Rough figures, taken from calculations and perturbed at random

Formula; Space group; System; Method; Remark; Result
4H-SiC; P63mc; single Si atom replacing C immediately neighbouring Si on the C sublattice; approximate HSE06; -; ε(+2/+1) − E_V 0.33 eV
θ-Al2O3; -; nearest-neighbour configuration of the Ga_Al substitutional defect and the O monovacancy; approximate HSE06; -; thermodynamic -1/-2 level above the valence band 6.52 eV
Si3N4; P63/m; Mg migration by the interstitial mechanism, β-phase, charge +2; approximate r2SCAN; -; long-range migration barrier (along [0 0 1]) 0.23 eV
cubic diamond (C); -; nearest-neighbour pair of P substituting for C and the V_C defect; approximate HSE06; -; energy of the +1/0 transition above the valence band top 0.09 eV
c-Si; -; complex of Sb occupying one Si site and an empty Si lattice site at nearest-neighbour separation; approximate HSE06; -; binding energy (positive if they attract) (Sb_Si(+1) + v_Si(0) → Sb_Si–v_Si(+1)) 0.77 eV
SiGe; F-43m; W migration by the interstitial mechanism, ordered zinc-blende, charge 0; approximate HSE06; "At the highest saddle the closed shell isn't the lowest electronic state; If the spin changes on the way, to 2 unpaired electrons, the barrier in r2SCAN could be as low as 2.16 eV; If the spin changes on the way, to 2 unpaired electrons, the barrier in HSE06 could be as low as 2.18 eV; If the spin changes on the way, to 4 unpaired electrons, the barrier in r2SCAN in the smaller cell could be as low as 2.20 eV"; diffusion barrier (in all three dimensions) 2.79 eV
β-Ga2O3; -; complex of beryllium at a gallium site and titanium substituting for gallium; approximate HSE06; -; ε(0/-1) above the valence band maximum 3.87 eV
rutile GeO2; -; nearest-neighbor pair of a vacancy on the O site and substitutional Sb on the Ge sublattice; approximate HSE06; -; energy lowering upon pairing, Sb_Ge(+1) + v_O(+2) → Sb_Ge–v_O(+3) -1 eV
monoclinic HfO2; P21/c; nearest-neighbor pair of a Nb atom occupying a Hf site and a La atom occupying a Hf site; approximate HSE06; -; binding energy of the complex formed via La_Hf(-1) + Nb_Hf(0) → La_Hf–Nb_Hf(-1) -0.16 eV
fluorite CaF2; -; Na_Ca substitution paired with an Y_Ca substitution; approximate HSE06; -; Fermi-level-dependent binding energy at mid-gap 0.57 eV
WSe2; -; Co interstitial [+1], bulk 2H, unpaired electrons: 2; approximate HSE06; -; migration barrier (within the (0 0 1) plane) 0.33 eV
bixbyite Y2O3; -; nearest-neighbour pair of N occupying one O site and Hf at a site normally held by Y; approximate HSE06; -; binding energy evaluated at mid-gap 0.46 eV
Hf0.5Zr0.5O2 in hafnia's polar orthorhombic form, with Hf and Zr in alternate (001) planes; -; complex of a C_O substitution and a vacant O site; approximate HSE06; -; transition level above valence band (0/-2) 5.11 eV
zinc-blende ZnS; -; mobile interstitial Br [-1]; approximate r2SCAN; -; kinetic barrier to long-range diffusion (in all three dimensions) 0.35 eV
α-quartz SiO2; -; nearest-neighbour configuration of the F interstitial and substitutional N on the O site; approximate HSE06; "N_O–F_i can rearrange into a lower defect; F_i can rearrange into a lower defect"; binding energy at E_F = mid-gap 0.53 eV
h-BN; -; Si_B-V_N pair; approximate HSE06; Si_B–v_N(0) has rearranged away from the named sites; thermodynamic 0/-1 level above the valence band 4.25 eV